Q: What does ML-DFT-r2SCAN give for Ti2Cr4Ag3As3 (C2/c)?
A: The lowest plasma frequency ω_p is 1.09 eV.